A fitted model's guesses for possibly hypothetical materials:

## Ir2S3 (Pbcn), at 300 K
ML-r2SCAN meta-GGA results
phonon thermal conductivity κ_ph in grains of size 100 nm: 11.8 W/mK

## orthorhombic CoBeON (No. 29)
ML-r2SCAN meta-GGA results
hydrostatic piezoelectric strain coefficient (magnitude): 0.95 pC/N

## trigonal HgCdSe2(11-20) surface (No. 156)
ML-r2SCAN+rVV10 results
mean tensile surface stress (τ_11 + τ_22)/2: 0.39 N/m

## trigonal CaTlRbBr6 (No. 163)
ML-HSE06 hybrid DFT results
estimated smallest direct gap: 2.90 eV

## monoclinic Co6Th2Ho4Ge6C3 (No. 12)
ML-r2SCAN meta-GGA results
C13: 73 GPa

## Al6Si9Ge3H8O26 (R-3)
ML-r2SCAN meta-GGA results
minimum lattice thermal conductivity κ_min: 1.38 W/mK

## LaZn2NbN4 (Pmn21), Zn vacancy, in the growth that favours it most
ML-r2SCAN with HSE06 band edges results
remark: further charges may be stable
E_f(q = 0, E_F = E_VBM): 4.30 eV

## monoclinic NiAu3Ag (No. 11)
ML-r2SCAN meta-GGA results
absorptive part of the interband relative permittivity at 0.5 eV: 85